Q: What does ML-r2SCAN+rVV10 with HSE06 band edges give for the TiCoSb(100)/hexagonal MoTe2(0001) interface?
A: The valence band offset (film relative to the substrate) is 0.11 eV.

Task: estimate the ML-r2SCAN+rVV10 with HSE06 band edges result for the LiCl(100)/La2Si2O7(011) interface.
Answer: valence band offset (film relative to the substrate) -0.64 eV

Q: What does ML-r2SCAN+rVV10 with HSE06 band edges give for Pca21 ZrO2(210) on F-43m CdTe(110)?
A: The valence band offset (film relative to the substrate) is -2.65 eV.

Q: What does ML-r2SCAN+rVV10 with HSE06 band edges give for the AlInP2(001) [zincblende (100)]/GaSb(110) interface?
A: The valence band offset (film relative to the substrate) is -0.95 eV.

Task: estimate the ML-r2SCAN+rVV10 with HSE06 band edges result for the TlSe(110)/InSb(110) interface.
Answer: valence band offset (film relative to the substrate) -0.31 eV

Q: What does ML-r2SCAN+rVV10 with HSE06 band edges give for P-3m1 CaMg2Sb2(10-11) on P63mc CdS(10-10)?
A: The valence band offset (film relative to the substrate) is 1.66 eV.

Q: What does ML-r2SCAN+rVV10 with HSE06 band edges give for the V2O5(001)/Ca3PN(110) interface?
A: The valence band offset (film relative to the substrate) is -2.38 eV.

Task: estimate the ML-r2SCAN+rVV10 with HSE06 band edges result for the WSe2(0001)/Bi2O2Se(112) interface, fit 3.
Answer: valence band offset (film relative to the substrate) 0.19 eV

Q: What does ML-r2SCAN+rVV10 with HSE06 band edges give for the TiO2(101) (I4_1/amd)/Ba2BiSbO6(01-12) interface?
A: The valence band offset (film relative to the substrate) is -2.40 eV.

Task: estimate the ML-r2SCAN+rVV10 with HSE06 band edges result for the Na3P(10-11)/SnTe(110) interface.
Answer: valence band offset (film relative to the substrate) -0.69 eV

Q: What does ML-r2SCAN+rVV10 with HSE06 band edges give for P63mc InN(11-20) on P63/mmc InGaO3(11-20)?
A: The valence band offset (film relative to the substrate) is 1.45 eV.

Task: estimate the ML-r2SCAN+rVV10 with HSE06 band edges result for F-43m LiZnP(110) on C2/m Ga2O3(100).
Answer: valence band offset (film relative to the substrate) 3.46 eV